Surrogate-model predictions

surrogate HSE06 run on theta-Al2O3, F_i interstitial beside Mg replacing an Al atom finished: Fermi-level-dependent binding energy at the conduction band's bottom = -0.18 eV
surrogate HSE06 run on wurtzite GaN, Y_Ga-C_i pair finished: binding energy (positive if they attract) (Y_Ga(0) + C_i(+2) → Y_Ga–C_i(+2)) = 0.36 eV